Crystal & Symmetry & Functional & Predicted band gap [eV] \\
\hline
Ca8FeOsPd2 & P212121 & ML-r2SCAN & 0.00 \\
tetragonal GaZn₄Ca₂Si₃ & P4̄m2 & ML-r2SCAN & 0.00 \\